SrAuSb in P63/mmc / ML-DFT (r2SCAN) / predicted energy gap: 0.00 eV
Ca₂ScTaO₆ in P1̄ / ML-DFT (r2SCAN) / predicted energy gap: 4.24 eV
La18Er6Ir3Au2 in P4/mmm / ML-r²SCAN+rVV10 (remark: 4f levels left out) / predicted energy gap: 0.00 eV
Rb₂Tl₂PbF₁₀ in Pmmn / ML-DFT (r2SCAN) / predicted energy gap: 2.74 eV
Zr3Rh2Cu in P4/mmm / ML-DFT (r2SCAN) / predicted energy gap: 0.00 eV
Y₂RuZn₁₆ in R3m / ML-DFT (r2SCAN) / predicted energy gap: 0.00 eV
Ba₂Sn₃Pb₃Se₁₄O₈ in Cmmm / ML-r²SCANh / predicted energy gap: 1.99 eV
Tb₂MgS₄ in Pca2₁ / ML-TASK (remark: 4f levels left out) / predicted energy gap: 2.50 eV